ML-r2SCAN+rVV10 gives InPSrTe (P6̄m2, no. 187) an E_form of -1.02 eV/atom.

ML-r2SCAN+rVV10 with HSE06 band edges gives the Rh(110)/1L-ZrSe₂ junction (remark: this method failed a lab check) an Ec − EF at the interface of 0.43 eV.